Crystal & Symmetry & Case & Theory & Remark & Result \\
\hline
InGeSe glass (atomic ratio In:Ge:Se = 8:49:43) & - & - & ML-r2SCAN with HSE06's shift & a learned potential made the glass; this method failed a lab check & estimated Tauc gap 0.5 eV \\
PaGe & Fm$\bar{3}$m & - & ML-PBEsol & - & shear modulus 48 GPa \\
Ti$_4$Cu$_3$As$_8$ & P$\bar{4}$2m & - & ML-r2SCAN & - & bulk modulus 118 GPa \\
Zr$_{16.9}$Nb$_{8.6}$Sc$_{7.6}$O$_{66.8}$ glass & - & - & ML-r2SCAN+rVV10 & a learned potential made the glass & density 5.0 g/cm³ \\
(201)-oriented C$_6$H$_3$ONCl$_4$ surface & P$\bar{1}$ & from the bulk band edges & ML-r2SCAN+rVV10 & - & ionization energy 6.1 eV \\
Pb(111) deposited on TiO2-terminated cubic perovskite-structured SrTiO$_3$(001) & - & - & ML-r2SCAN+rVV10 with HSE06 band edges & - & electron barrier 0.3 eV \\
Sr$_3$Au$_2$ & R$\bar{3}$ & vacancy-mediated Sr self-diffusion, path: the easiest & ML-r2SCAN on a learned potential's paths & - & migration barrier 0.5 eV \\
Nb$_3$Ba/Al$_2$O$_3$, with 2 O/nm² at the interface & - & - & ML-r2SCAN & a learned potential made the glass & unrelaxed work of separation 2.2 J/m² \\
Zr$_3$Cu$_4$Si$_2$ contact on β-Ga$_2$O$_3$(100) & - & - & ML-r2SCAN with HSE06 band edges & this method failed a lab check & electron barrier 0.1 eV \\
β-Al0.75In0.25GaO3/β-Al1.25Ga0.75O3 on β-Al0.25Ga1.75O3(001) & - & - & an ML model of a dielectric-dependent hybrid + SOC & this method failed a lab check & hole barrier from the first layer into the second 0.2 eV \\
GaP$_{0.0625}$As$_{0.9375}$–Ga$_{0.75}$Al$_{0.25}$As heterointerface (substrate: AlAs$_{0.875}$Sb$_{0.125}$(001)) & - & - & ML-HSE06 + SOC & this method failed a lab check & hole barrier from the first layer into the second 0.1 eV \\
BaHfWO6 & Cmmm & - & ML-r2SCAN & - & bulk modulus 116 GPa \\
AsSeS glass (atomic ratio As:Se:S = 56:30:14) & - & - & ML-r2SCAN & a learned potential made the glass & static dielectric constant 12 \\
CaLa2As3 & P-3m1 & - & ML-r2SCAN+rVV10 & - & plasma frequency 2.8 eV \\
Ga2AlSbTe6 & C2/m & - & ML-r2SCAN+rVV10 & - & mean electron mass 0.4 m_e \\
Re(0001) deposited on bixbyite-structured Y$_2$O$_3$(110) & - & - & ML-r2SCAN+rVV10 with HSE06 band edges & - & electron barrier 2.2 eV \\
CeZnSbO & P4/nmm & - & ML-r2SCAN & - & shear modulus 29 GPa \\
amorphous Al65Y23Hf12 oxynitride with 24% N & - & - & ML-r2SCAN+rVV10 & a learned potential made the glass & Young's modulus 146 GPa \\
Hf$_{12.9}$Ti$_{6.8}$Si$_{6.1}$Nb$_{6.5}$O$_{67.7}$ glass & - & - & ML-r2SCAN & a learned potential made the glass & static dielectric constant 16 \\
P solute in hcp Co at 450 K & - & - & ML-r2SCAN & - & free energy of segregation to grain boundaries -0.8 eV \\
SrHf0.5Ti0.5O3/LaYO3 on SrHf0.5Sn0.5O3(001) & - & - & an ML model of a dielectric-dependent hybrid + SOC & this method failed a lab check & electron barrier from the first layer into the second 2.4 eV \\
Ba$_2$ScGeS$_5$ & Cmc2$_1$ & - & ML-r2SCAN+rVV10 & - & estimated band gap 0.0 eV \\
ScFe2 on AlGaN2(000-1) & - & - & ML-r2SCAN & - & interface energy 0.3 J/m² \\
(10$\bar{1}$4)-oriented BiScCr$_2$O$_6$ surface & R3 & - & ML-r2SCAN & - & ionization energy 4.9 eV \\
amorphous gallium-arsenic-sulfur (11 at.% Ga, 28 at.% As and 61 at.% S) & - & - & ML-r2SCAN+D3 & a learned potential made the glass & formation energy -0.2 eV/atom \\
In$_5$SnSb$_3$Te & P1 & - & ML-r2SCAN & - & estimated band gap 0.1 eV \\
Al$_8$ZnSn$_4$Ge$_3$O$_{24}$ & C2/c & - & ML-r2SCANh & - & static permittivity 9 \\
(111)-oriented LiCuNpS$_3$ surface & Cmcm & from the bulk band edges & ML-HSE06 & - & ionization energy 6.0 eV \\
amorphous N63Mg25Al12 oxide & - & - & ML-r2SCAN+rVV10 & a learned potential made the glass & density 3.3 g/cm³ \\
Hg0.25Cd0.75S0.125Se0.875/In0.0625Al0.9375Sb on InAs(001) & - & - & ML-HSE06 + SOC & this method failed a lab check & electron barrier from the first layer into the second 1.4 eV \\
(011)-oriented AgCdAlTe$_3$ surface & C222$_1$ & - & ML-RPBE & - & adsorption energy of CO by RPBE -0.3 eV \\
Sb$_5$Pd$_3$Pt$_2$Se$_5$ & P2$_1$/c & - & ML-HSE06 & - & estimated band gap 0.0 eV \\